## ScSn$_2$/α-Ga$_2$O$_3$(11$\bar{2}$0) interface
ML-r2SCAN with HSE06 band edges results
remark: this method failed a lab check
n-SBH: 0.5 eV